{"formula": "SiAsN3", "sg": "P21", "xc": "ML-HSE06", "estimated energy gap [eV]": 4.57}